Rough figures, taken from calculations and perturbed at random

* monoclinic hafnium(IV) oxide [#14], diffusion of interstitial vanadium, +2 charge state, unpaired electrons: 3: approximate DFT-r2SCAN energy barrier for migration along [1 0 1] 2.45 eV